K3Mo4Os2O16 (I-42m) / ML-r2SCAN meta-GGA / formation energy per atom: -1.88 eV atom⁻¹